Estimates, from a fitted model

# ML-estimated enthalpy of formation [eV/atom]
HgGa6SeO13 | -1.8
BeK2TeCl8 | -1.5
Pt5Y | -0.58
TaBr2 | -0.9
Mn4As2O11 | -1.8
Nb2Cu3C2O12 | -1.8
Ag2MnGeSe4 | -0.39
Al2PHO6 | -2.8
Pd2Gd [Fd-3m] | -0.9
Ga4Zr3Se6S6 | -1.2
Ca2Cs3H3Br4Cl6 | -1.9
In3Hf5 | -0.30
Mo2Ba3O9 | -2.8
SiAs3Pd3 | -0.42
Rb2GeCl6 | -1.7
SmOF | -4.2
MnAsIr | -0.36
CrCaSe4 | -0.9
CdSeO4 | -1.1
CsSi3I13Cl2 | -0.66
In0.95Cd0.05 | -0.03
CoCl3 | -0.9
Gd4Cs3Cl15 | -2.6
Ir6Nd6Yb3BrO25 | -2.5
AlSeI7 [Pc] | -0.34
SbHS3 | -0.19
O5S2 | -1.2
Cs3SCl | -1.6
Ti3N4 | -1.6
Ca3Bi | -0.68
Pt2Ti [I4/mmm] | -0.8
KAs3 | -0.25